Surrogate-model predictions

{"compound": "zircon-type HfSiO4", "system": "Ti-on-Hf substitution and Sr on the Hf sublattice side by side", "method": "ML-HSE06", "complex binding energy, Sr_Hf(-2) + Ti_Hf(0) → Sr_Hf–Ti_Hf(-2) [eV]": 0.37}
{"compound": "monoclinic HfO2", "space_group": "P21/c", "system": "extra C atom between lattice sites as a nearest neighbour of a single F interstitial", "method": "estimated HSE06", "binding energy of the -1 complex [eV]": 0.72}
{"compound": "quartz-type GeO2", "system": "1NN complex of substitutional Ta on the Ge site with an extra Be atom between lattice sites", "method": "ML-HSE06", "remark": "shallow levels aren't counted", "thermodynamic +1/0 level above the valence band [eV]": 5.1}
{"compound": "wurtzite GaN", "system": "Al atom occupying a Ga site paired with an extra, interstitial O atom", "method": "estimated HSE06", "reaction energy gain for Al_Ga(0) + O_i(-2) → Al_Ga–O_i(-2) [eV]": 0.28}